A fitted model's guesses for materials that may not exist (not calculations).

At the ML-r²SCAN with HSE06 band edges level, a H interstitial defect (H_i) in CO2 (P1) (in the growth that favours it most) (remark: further charges may be stable) shows an energy of defect formation with the Fermi level at the gap centre of 2.27 eV.
According to ML-r2SCAN meta-GGA, Zr3Ag (Imm2) has a formation enthalpy of 0.01 eV per atom.
At the ML-HSE06 hybrid DFT level, interstitial H in ScF3 (Pm-3m) (remark: further charges may be stable) shows a transition level ε(0/1+) measured from the VBM of 6.53 eV.
According to ML-HSE06 + spin-orbit coupling, the Al0.9375In0.0625N/Ga0.8125Al0.1875N heterojunction, coherently strained to (10−10)-oriented GaN (remark: this method failed a lab check) has a conduction band step from In0.0625Al0.9375N to Al0.1875Ga0.8125N of -0.64 eV.
According to ML-r²SCAN+U and HSE06, Ag2PtO3 (C2/m) has a static dielectric constant ε_0 of 11.6.
According to ML-r2SCAN meta-GGA, Zr80Ta10Cu10 metallic glass (remark: a learned potential made the glass; the modulus is about 15% above a fully relaxed glass's) has an elastic modulus (E) of 67 GPa.
At the ML-r²SCAN+rVV10 with HSE06 band edges level, P6/mmm TiB2(10-12) on I-42d ZnSiAs2(100) (remark: this method failed a lab check) shows an electron injection barrier of 1.15 eV.
According to ML-r2SCAN meta-GGA, Lu2RhIrW2O12 (Pc) has a bulk elastic modulus of 201 GPa.
According to ML-r²SCAN+rVV10, Tl2SrSnCl6 (R3) has a formation enthalpy of -1.67 eV per atom.
At the ML model of the study of adsorption in HSE06+D4 (starting from r²SCAN's structures) level, the (100) Cu2CdGeSe2S2 surface (C2) shows a ΔE_ads of H (HSE06-D4) of 1.13 eV.
At the ML-r²SCAN+U level, Ag2CeUO6 (P4/nbm) (remark: without LO-TO splitting) shows a highest optical phonon frequency at Γ of 709 cm^-1.
According to ML-r²SCAN+rVV10, STcBr6 (C2/m) has a hole mass of 3.8 mₑ.